The numbers that follow are not calculations or measurements: all are machine-learned estimates of what the specified method would give. Some random noise has been added.

Using ML-r²SCAN, we find that the segregation energy (final minus initial energy as the dopant leaves the semiconductor interior for the best interface site) for the YGe/SiGe (001) interface with the Na interstitial (remark: an idealized interface) is -1.0 eV.
Based on ML-r²SCAN, the segregation energy (best interface site versus semiconductor bulk, negative values favour pile-up) for one Ga atom in place of a host Ge atom at the interface that Ge (001) forms with Ti5Si3 (remark: an idealized interface) is estimated at -0.39 eV.
The predicted interfacial dopant segregation energy for Sb occupying one Si site at the interface of ZrC (rock salt) on Si (110) (remark: an idealized interface), using ML-r²SCAN, is -1.0 eV.
Our ML-r²SCAN estimate of the bulk-to-interface segregation energy for a single Ag interstitial at the interface that SiGe (110) forms with Pt3Si (cementite type) (remark: an idealized interface) is about -3.0 eV.
If you need the dopant segregation energy for an interstitial Pt atom where a-SiO2 meets Ge (001) (remark: an idealized interface; a learned potential made the glass), ML-r²SCAN gives -1.1 eV.
As for the B_Si substitutional defect where Re (hcp) meets Si (110) (remark: an idealized interface), the interface segregation energy with ML-r²SCAN comes out at -0.28 eV.
Next is an interstitial Fe atom in the interfacial region of Pt2Sn3/Si (110) (remark: an idealized interface), where ML-r²SCAN puts the interface segregation energy (lowest-energy interface site minus semiconductor bulk site) at -1.45 eV.
The entry for a single B atom replacing Si at the junction of NiGe (MnP type) and SiGe (110) (remark: an idealized interface) records the ML-r²SCAN interfacial segregation energy (energy at the preferred interface site, taking the semiconductor interior as zero) as -0.3 eV.
The segregation energy (negative when the best interface site is more stable than a site inside the semiconductor) for an interface between Zr5Ge3 and Si (110) containing interstitial Zr (remark: an idealized interface), according to ML-r²SCAN, is -2.89 eV.
If you need the solute segregation energy (energy with the dopant at its preferred interface site less that with it in the semiconductor) for the Ti_i defect sitting between the NiSi (MnP type) film and the Ge (111) surface (remark: an idealized interface), ML-r²SCAN gives -2.5 eV.
For reference, the ML-r²SCAN segregation energy (minimum dopant energy over interface sites minus its energy within the semiconductor) for Bi occupying one Si site located at the Si (001)/Os (hcp) boundary (remark: an idealized interface) is -0.82 eV.
Result for Al on the Si sublattice placed at the HfSn (relaxed from COD 2310242)-on-Si (001) interface (remark: an idealized interface), ML-r²SCAN level, interfacial segregation energy: -1.58 eV.
Modelling a single Pt interstitial at the Si (001) face beneath a layer of Hf3Si2 (remark: an idealized interface) with ML-r²SCAN, one finds that the segregation energy (negative when the best interface site is more stable than a site inside the semiconductor) is about -2.2 eV.
The predicted interface segregation energy (lowest-energy interface site minus semiconductor bulk site) for substitutional Ga at the HfIr3 (relaxed from COD 1522740)/Si (001) interface (remark: an idealized interface), using ML-r²SCAN, is -0.7 eV.
Within the ML-r²SCAN approximation, the interface segregation energy (referenced to the dopant inside the semiconductor, negative if the best interface site attracts it) for interstitial Pt at the junction of Nb5Si3 (relaxed from COD 1528784) and SiGe (001) (remark: an idealized interface) takes the value about -2.65 eV.
At the ML-r²SCAN level, the segregation energy per atom (most stable interface position minus a position inside the semiconductor) for WSi2 (MoSi2 type) on Si (001) with the O_i defect at the interface (remark: an idealized interface) is about -0.3 eV.
System: the B_Si substitutional defect at the interface that SiGe (001) forms with Na (bcc) (remark: an idealized interface); functional: ML-r²SCAN; solute segregation energy (energy with the dopant at its preferred interface site less that with it in the semiconductor): about 0.29 eV.
Q: What is the ML-r²SCAN best-site segregation energy for N on a host lattice site at the interface between Li (bcc) and Si (001) (remark: an idealized interface)? A: about -3.1 eV.
